Estimates, from a fitted model

Columns: ML-estimated forbidden gap [electron volts]; ML-estimated melting temperature T_m [K]; ML-estimated thermal conductivity [W m⁻¹ K⁻¹]
K3Mn2AsSe11: 1.58 780 0.80
Li2V2CuO7: 2.17 1200 2.52
Ba₂NbY₀.₉B₀.₁O₆: 3.76 2600 2.80
Rb₀.₀₄K₁.₉₆PdSe₁₀: 1.52 680 0.84
Cs₄HgSe₃.₉₉S₀.₀₁HO₀.₅: 1.77 740 0.346
Pb₀.₉₅Ba₀.₀₅F₅: 3.82 490 1.36
Ce₀.₅₃Nd₀.₄₇O₁.₈₇₅: 3.26 2700 6.9
NdSe₀.₈₅S₀.₁₅BO₂: 3.10 1400 2.09